Rough figures, taken from calculations and perturbed at random

{"formula": "HfZrO4", "case": "In_i with charge +1, ordered ferroelectric", "xc": "approximate HSE06", "energy barrier for diffusion (excluding formation) (along [1 0 0]) [eV]": 1.36}
{"formula": "Al2O3", "sg": "C2/m", "case": "diffusing Si interstitials, q = 0, θ-phase", "xc": "approximate r2SCAN", "migration barrier (along [0 1 0]) [eV]": 0.73}
{"formula": "ZrSiO4", "case": "Ge atom at an interstitial site carrying total charge 0, zircon-type", "xc": "approximate r2SCAN", "activation energy for migration (along [0 0 1]) [eV]": 0.38}
{"formula": "In2O3", "sg": "Ia-3", "case": "interstitially diffusing Cl carrying total charge +1, bixbyite", "xc": "approximate HSE06", "hopping barrier for long-range diffusion (in all three dimensions) [eV]": 1.7}